ML-DFT-r2SCAN predicts that the (021) surface of Yb3InSe6 (Cmc21) has a surface energy of 0.4 J/m².
ML-DFT-r2SCAN gives the Co5Ge (01-12) surface (R32, No. 155) a surface energy of 1.9 J/m².